Approximate values from a learned model for possibly hypothetical materials (not simulated directly):

We ran ML-DFT (r2SCAN) on a-HfO₂ with a crystalline HfOsC₂ metal gate (remark: a learned potential made the glass) and found that its unrelaxed work of adhesion is 2.08 J/m².